Formula	Space group	Method	Ferromagnetic stabilization energy relative to the lowest competing magnetic order [meV per magnetic atom]
La$_{8}$MnCoHg$_{2}$	#1	ML-r2SCAN	-12
ZnRuAlAu	#47	ML-r2SCAN	-1